Q: What does ML-HSE give for Ce4Si2O7S3 (I41/amd)?
A: The predicted band gap is 3.25 eV.